Mg2Zn3SeS4 [I-4m2], interstitial H, in the growth that favours it most; ML-r2SCAN with HSE06 band edges (remark: further charges may be stable); defect formation energy E^f for a mid-gap Fermi level: 1.9 eV
Ga1 O4 Sc1 Zn1 [#10], calcium interstitial defect; an ML model of the study of a defect (r2SCAN, against HSE06's band edges) (remark: further charges may be stable); energy of formation of the defect with the Fermi energy at the gap centre, in the growth limit that favours it: 2.2 eV